Values estimated by a neural network for known or invented materials (not first-principles results).

According to ML-r2SCAN+rVV10 with HSE06 band edges, aluminum fluoride (10-14) contacted by titanium nitride (100) (remark: this method failed a lab check) has a Schottky barrier to the conduction band of 2.37 eV.

According to ML-r2SCAN+rVV10, Cd4BiSb2O2 in I4/mmm has a plasma frequency of 2.88 eV.